Machine-learning estimates, not calculations

estimated r2SCAN+rVV10 predicts that a PtGe2(010)/HgI2(001) junction (remark: this method failed a lab check: work of separation) has a work of separation W_sep of 0.33 J m⁻².
estimated r2SCAN+rVV10 predicts that a Ru(10-11)/AlB2(0001) junction has a work of separation W_sep of 5.48 J m⁻².
estimated r2SCAN+rVV10 gives a BaMoO3(111)/PdCoO2(0001) junction a work of separation W_sep of 5.22 J m⁻².
estimated r2SCAN+rVV10 gives a TiSb2(101)/PtSe2(0001) junction a work of separation W_sep of 0.65 J m⁻².
estimated r2SCAN+rVV10 predicts that P-3m1 SrZn2P2(0001) on C2/c ZnSiO3(100) has a work of separation W_sep of 1.25 J m⁻².
estimated r2SCAN+rVV10 gives a Co2FeAl(110)/ZnSnAs2(110) junction (remark: this method failed a lab check: work of separation) a work of separation W_sep of 2.37 J m⁻².
estimated r2SCAN+rVV10 gives a BaNb4O6(100)/Hf(0001) junction a work of separation W_sep of 3.58 J m⁻².
estimated r2SCAN+rVV10 predicts that Rh(001) on LaGaO3(010) (orthorhombic perovskite structure) (remark: this method failed a lab check: a work of adhesion's change between two substrates) has a work of separation W_sep of 2.4 J m⁻².
estimated r2SCAN+rVV10 gives an Au(100)/Ti3B4(001) junction a work of separation W_sep of 3.32 J m⁻².
estimated r2SCAN+rVV10 gives Pm-3m LaZn(100) on P63/mmc Pm(0001) a work of separation W_sep of 2.23 J m⁻².
estimated r2SCAN+rVV10 gives a Ti2GaN(10-10)/LaN(100) junction (remark: this method failed a lab check: work of separation) a work of separation W_sep of 1.1 J m⁻².
estimated r2SCAN+rVV10 predicts that Zr(0001)/V-terminated V3Si(001) (remark: this method has passed no lab check, and failed one on pairs that react) has a work of separation W_sep of 3.96 J m⁻².
estimated r2SCAN+rVV10 gives a Pt3Ge(112)/RhTe(10-10) junction a work of separation W_sep of 2.14 J m⁻².
estimated r2SCAN+rVV10 gives R-3m B(10-11) on Pbcn AlTaO4(010) a work of separation W_sep of 2.25 J m⁻².
estimated r2SCAN+rVV10 predicts that a Mo5Ge3(100)/TiAl(101) junction has a work of separation W_sep of 2.8 J m⁻².
estimated r2SCAN+rVV10 predicts that a NiS(02-21)/PdTe2(0001) junction has a work of separation W_sep of 0.87 J m⁻².